{"formula": "Fe30Co3Pt10Rh2", "sg": "P312", "xc": "ML-r²SCAN", "average linear thermal expansion coefficient at room temperature [×10⁻⁶ K⁻¹]": 10.0}
{"formula": "InₓGa₁₋ₓP (x = 0.3125)–Ge heterointerface grown on GaAs(001)", "xc": "ML-HSE06+SOC", "remark": "this method failed a lab check", "ΔEv (In₀.₃₁₂₅Ga₀.₆₈₇₅P relative to Ge) [eV]": -0.93}
{"formula": "CaTa₂InAu₄", "sg": "Cmcm", "xc": "ML-r²SCAN", "modulus of rigidity (G) [GPa]": 35.7}
{"formula": "Hf4ReSi2As", "sg": "I4/mcm", "xc": "ML-PBEsol", "ΔEf [eV/atom]": -0.80}
{"formula": "LaZn₃(201) surface", "sg": "Pmmn", "xc": "ML-r²SCAN", "E_surf [J/m^2]": 1.01}
{"formula": "Ta₂Rh₂In(112) surface", "sg": "I4/mmm", "xc": "ML-r²SCAN", "E_surf [J/m^2]": 1.86}
{"formula": "Si5H5C6I2N3", "sg": "P1", "xc": "ML-r²SCAN+rVV10", "B0 [GPa]": 30.6}
{"formula": "SrIn₂Si₂", "sg": "I4/mmm", "xc": "ML-r²SCAN", "resistivity ρ at 300 K [μΩ-cm]": 30.9}
{"formula": "In₀.₅Al₀.₅As₀.₆₂₅Sb₀.₃₇₅–In₀.₆₂₅Ga₀.₃₇₅As₀.₆₂₅Sb₀.₃₇₅ heterointerface grown on Al₀.₁₂₅Ga₀.₈₇₅Sb(001)", "xc": "ML-HSE06+SOC", "remark": "this method failed a lab check", "ΔEv (In₀.₅Al₀.₅As₀.₆₂₅Sb₀.₃₇₅ relative to In₀.₆₂₅Ga₀.₃₇₅As₀.₆₂₅Sb₀.₃₇₅) [eV]": -0.22}
{"formula": "Hf3Sn2C2", "sg": "P-3m1", "xc": "ML-r²SCAN", "estimated E_gap [eV]": 0.00}
{"formula": "face-centered cubic Pd (100)/cubic BaSnO₃ (100) stack, coincidence cell 4", "xc": "ML-r²SCAN+rVV10", "remark": "this method failed a lab check", "work of separation [J/m^2]": 1.88}
{"formula": "ruthenium containing dissolved phosphorus at 550 kelvin", "xc": "ML-r²SCAN", "Gibbs free energy of grain boundary segregation [eV]": -1.42}